None of the values below was calculated or measured; each is a machine-learned estimate of what the named method would yield. Some random noise has been added.

For a complex of a Ca substitutional on Ga and interstitial Cu in wurtzite GaN (No. 186), the ML-HSE06 hybrid DFT binding energy (energy cost of separating the pair) for neutral pair from neutral constituents is about 3.4 eV.
According to ML-HSE06 hybrid DFT, the binding energy (positive if they attract) (between neutral defects) for the Ag–C complex (Ag_Zn–C_O) in wurtzite ZnO equals 1.08 eV.
The ML-HSE06 hybrid DFT number for the binding energy E$_{b}$ for neutral pair from neutral constituents (energy released on pairing) of a defect pair of substitutional carbon on the antimony site and a sulfur interstitial in zinc-blende GaSb (F$\bar{4}$3m) is about 1.1 eV.
Next is a gallium vacancy paired with a tantalum substitutional on gallium in GaP, where ML-HSE06 hybrid DFT puts the binding energy (positive if they attract) (between neutral defects) at 2.4 eV.
In this work, the binding energy (positive if they attract) (between neutral defects) for Re incorporated on the Zn sublattice paired with P incorporated on the S sublattice in zincblende SZn (F4̄3m) at the ML-HSE06 hybrid DFT level is 3.5 eV.
